We used a machine-learned model to estimate what the named method would give for every value below; these are not calculations or measurements. Some random noise has been added.

Within the estimated hybrid DFT (HSE06) approximation, the E_b (neutral pair from neutral constituents, positive = bound) for a defect pair of an interstitial Hf atom and a Ge substitutional on Ga in alpha-gallium nitride takes the value about -0.1 eV.
According to estimated hybrid DFT (HSE06), the binding energy of the complex for neutral pair from neutral constituents (> 0 is attractive) for Bi(La)–Br(O) in hexagonal La2O3 equals about -0.5 eV.
The short answer is that the estimated hybrid DFT (HSE06) complex binding energy (neutral pair from neutral constituents, positive means attraction) for Cd on Ge's site next to Zn on Ge's site in diamond-cubic Ge (Fd-3m) is 0.69 eV.
In the case of a W dopant on a Sr site next to interstitial Li in tetragonal SrTiO₃ (I4/mcm), the binding energy for neutral pair from neutral constituents (positive if bound) from estimated hybrid DFT (HSE06) is 1.6 eV.
In estimated hybrid DFT (HSE06), the binding energy (positive if they attract) (between neutral defects) associated with Li on Si's site next to interstitial O in zinc-blende SiGe (F-43m, an ordered alloy) is about 1.11 eV.
Property: segregation energy (dopant energy at the best interface site minus that inside the semiconductor); system: the Ge_Si substitutional defect at an interface site in the Hf2Ni/Si(001) stack (remark: an idealized interface); estimated DFT (r2SCAN) value: 0.2 eV.
Based on estimated hybrid DFT (HSE06), the binding energy (positive if bound) for neutral pair from neutral constituents for an Au interstitial defect paired with an O vacancy defect (Au_i–Vac_O) in beta-gallium oxide is estimated at 4.7 eV.
The estimated DFT (r2SCAN) result for the relaxed film-substrate work of separation of Sn(100) bonded to PtSi(111) (MnP type) with an amount of Si equivalent to 0.43 ML in between (remark: not checked against measurements) is about 0.9 J/m².
Evaluating the dopant segregation energy for C at a site normally held by Si at the junction of TiN and Si(110) (remark: an idealized interface) with estimated DFT (r2SCAN) gives -0.9 eV.
For the binding energy (positive = bound) for neutral pair from neutral constituents of the Ru–Sr complex (Ruᵢ–Sr(Al)) in rhombohedral LAO (R3̄c, rhombohedral), estimated hybrid DFT (HSE06) yields 4.4 eV.
In this work, the work of separation (relaxed, with the impurity staying on whichever surface gives the lower energy) for the Os(0001)/Nb2O5(110) (B-type pentoxide type) junction incorporating 1.1e15 F atoms per square centimetre (remark: not checked against measurements) at the estimated DFT (r2SCAN) level is 1.0 J/m².
The estimated DFT (r2SCAN) prediction for the segregation energy (minimum dopant energy over interface sites minus its energy within the semiconductor) of an interstitial H atom at the interface of Yb on Si(001) (remark: an idealized interface) is about -1.57 eV.
For the complex formed by Ga at the Ce position and Hf at the Ce position in ceria (CeO2) (Fm-3m, cubic), we find the estimated hybrid DFT (HSE06) binding energy of the complex (> 0 is attractive) for neutral pair from neutral constituents to be 0.6 eV.
